Machine-learning estimates, not calculations

We ran ML-r²SCAN+rVV10 on cubic Li2AgSb (100) covered by monoclinic HfO2 (11-1) and found that its work of interfacial separation is 0.99 J/m². We ran ML-r²SCAN+rVV10 on tetragonal HfO2 (001) covered by orthorhombic HfSi2 (001) (remark: this method failed a lab check: work of separation) and found that its work of interfacial separation is 1.48 J/m². We ran ML-r²SCAN+rVV10 on orthorhombic LaRh (010) covered by cubic MgAu (110) and found that its work of interfacial separation is 1.55 J/m². When orthorhombic TlAgTe (001) covered by bcc V (110) is calculated with ML-r²SCAN+rVV10 (remark: this method failed a lab check: work of separation), the work of interfacial separation is 2.04 J/m².